Surrogate-model predictions

When a P6/mmm ZrB2 (11-20)/Fm-3m SrSe (100) stack is calculated with ML-r²SCAN+rVV10 (remark: this method failed a lab check: work of separation), the work of separation is 1.05 J/m^2.
We ran ML-r²SCAN+rVV10 on a P-3m1 Ag2F (10-10)/P-31m Ta2N (11-2-1) stack and found that its work of separation is 2.59 J/m^2.
We ran ML-r²SCAN+rVV10 on a Fddd TiGe2 (010)/R-3m B13C2 (0001) stack and found that its work of separation is 2.83 J/m^2.
When a Fm-3m SrO (100)/Fm-3m PbS (100) stack is calculated with ML-r²SCAN+rVV10, the work of separation is 0.58 J/m^2.
When C2/m Pt3Si(110) on Fd-3m LaPt2(111) is calculated with ML-r²SCAN+rVV10, the work of separation is 3.61 J/m^2.
When P4/mbm Nb3Si2(100) on R-3c LaCuO3(01-12) is calculated with ML-r²SCAN+rVV10, the work of separation is 5.75 J/m^2.
When a Pm-3m YPd3 (110)/Pm-3n Mo3Ge (100) stack is calculated with ML-r²SCAN+rVV10, the work of separation is 3.72 J/m^2.
We ran ML-r²SCAN+rVV10 on a F-43m YPtSb (100)/P4/nmm CaHI (001) stack and found that its work of separation is 0.4 J/m^2.
When Im-3m W(111) on Fm-3m Rh(111) is calculated with ML-r²SCAN+rVV10, the work of separation is 5.29 J/m^2.
When Fm-3m Pt(100) on P-4m2 Si3Ge(110) [diamond structure (100)] is calculated with ML-r²SCAN+rVV10 (remark: this method failed a lab check: work of separation), the work of separation is 4.38 J/m^2.
We ran ML-r²SCAN+rVV10 on P3121 GaPO4(0001) on R-3m KLaTe2(0001) and found that its work of separation is 0.89 J/m^2.
We ran ML-r²SCAN+rVV10 on a Fm-3m Rb2PtCl6 (100)/Pca2_1 ZrO2 (100) stack and found that its work of separation is 0.31 J/m^2.
We ran ML-r²SCAN+rVV10 on a P4/mmm BaNb7O9 (001)/Fddd SrN6 (011) stack (remark: this method failed a lab check: work of separation) and found that its work of separation is 0.82 J/m^2.
We ran ML-r²SCAN+rVV10 on a Fm-3m ZrB12 (110)/Fm-3m Co2MnSn (110) stack and found that its work of separation is 3.73 J/m^2.
When P63/m Nb3Te4(10-10) on Pnma Ba3GeO(010) is calculated with ML-r²SCAN+rVV10 (remark: this method failed a lab check: work of separation), the work of separation is 1.02 J/m^2.
We ran ML-r²SCAN+rVV10 on Sr (111) on a LaScO3 (100) substrate (remark: this method failed a lab check: a work of adhesion's change between two substrates) and found that its work of separation is 0.84 J/m^2.
We ran ML-r²SCAN+rVV10 on a Cmcm BaPd (010)/Pnma NiGe (101) stack and found that its work of separation is 1.67 J/m^2.
When an I4/mmm In (110)/P4/nmm PrOI (001) stack is calculated with ML-r²SCAN+rVV10 (remark: this method failed a lab check: work of separation), the work of separation is 0.22 J/m^2.
When Mo(110) on ZnF2(100) (rutile structure) is calculated with ML-r²SCAN+rVV10 (remark: this method has passed no lab check, and failed one on pairs that react), the work of separation is 1.66 J/m^2.
We ran ML-r²SCAN+rVV10 on an I4/mmm Pt2Si (101)/Pm-3m RuAl (100) stack and found that its work of separation is 3.81 J/m^2.
We ran ML-r²SCAN+rVV10 on an I4/mcm Fe2B (001)/I4/mmm TiGa3 (001) stack and found that its work of separation is 4.42 J/m^2.
We ran ML-r²SCAN+rVV10 on Pbcn V2C(010) on Pm-3m LaPd3(111) and found that its work of separation is 3.14 J/m^2.
When an I4/mcm Ta2Ni (211)/Pm-3m LaB6 (111) stack is calculated with ML-r²SCAN+rVV10, the work of separation is 3.53 J/m^2.
We ran ML-r²SCAN+rVV10 on a P-3m1 PtSe2 (0001)/C2/m TaSb2 (10-1) stack and found that its work of separation is 0.39 J/m^2.
When a Cmcm Sr3Sn2O7 (100)/F-43m GaAs (110) stack is calculated with ML-r²SCAN+rVV10, the work of separation is 0.55 J/m^2.
We ran ML-r²SCAN+rVV10 on a Fm-3m Co2FeAl (111)/P6_3/mmc Be (0001) stack and found that its work of separation is 4.72 J/m^2.
We ran ML-r²SCAN+rVV10 on a P-6m2 TaN (10-10)/Fm-3m Co2FeAl (111) stack and found that its work of separation is 2.7 J/m^2.
When a P6_3/mmc NiSb (10-11)/Pnnm CrB4 (100) stack is calculated with ML-r²SCAN+rVV10, the work of separation is 3.89 J/m^2.
We ran ML-r²SCAN+rVV10 on a Fm-3m DyH2 (110)/I4/mcm Nb5Ge3 (110) stack and found that its work of separation is 2.33 J/m^2.
When a P6/mmm LaGa2 (0001)/P6_3/mmc Hf (0001) stack is calculated with ML-r²SCAN+rVV10, the work of separation is 3.54 J/m^2.
We ran ML-r²SCAN+rVV10 on a P6_3/m Nb3Se4 (11-20)/P6_3/mmc Al5C3N (0001) stack (remark: this method failed a lab check: work of separation) and found that its work of separation is 0.44 J/m^2.
We ran ML-r²SCAN+rVV10 on a P6_3/mcm Hf5Si3 (0001)/Pnma NiGe (101) stack and found that its work of separation is 3.72 J/m^2.